# Neural-network predictions for real and hypothetical materials (not calculations)

With ML-HSE06, we obtain for ZnBiRuO4 (space group Imma) an electronic contribution to the dielectric constant of 6.1.